- glassy Si<sub>25.6</sub>Sc<sub>9</sub>Sr<sub>3</sub>O<sub>51.8</sub>N<sub>10.6</sub>: ML-HSE (remark: a learned potential made the glass) estimated gap with tail states 4.63 eV
- K2PaNb3O11 [P-1]: ML-HSE electronic permittivity 4.05
- amorphous W54N33Si13: ML-r²SCAN (remark: a learned potential made the glass) formation energy -0.01 eV/atom
- K2Nb4Mo2O17 [P321], (0001) surface: ML-r²SCAN ionization potential 7.19 eV
- TlCu<sub>3</sub>In<sub>6</sub>GeTe<sub>13</sub> [P1]: ML-r²SCAN bulk modulus 25.8 GPa
- Co-Ru compound Co<sub>2</sub>Ru<sub>3</sub> [P6<sub>3</sub>/mmc], (0001) surface: ML-r²SCAN surface energy 2.33 J/m²
- Bi<sub>2</sub>CrSbO<sub>7</sub> [Pca2<sub>1</sub>]: ML-r2SCAN+U mean electron effective mass 0.69 electron masses
- TaN (110)/1L-Bi<sub>2</sub>Se<sub>3</sub> junction: ML-r2SCAN+rVV10 unrelaxed work of separation 4.51 J/m²
- cerium palladium sulfide (CePd3S4) [Pm-3n, cubic]: ML-r2SCAN+rVV10 bulk modulus 120 GPa
- K<sub>2</sub>SrCeSe<sub>4</sub> (potassium strontium cerium selenide) [P2/m]: ML-r²SCAN hole mass 1.52 m_e
- CCd3O4 [R-3c]: ML-PBE0 formation energy -1.03 eV per atom
- CaP<sub>2</sub>O<sub>6</sub> (calcium metaphosphate) [P-31m]: ML-r2SCAN, quasi-harmonic to first order mean linear thermal expansion at 300 K by r2SCAN 6.2 10⁻⁶/K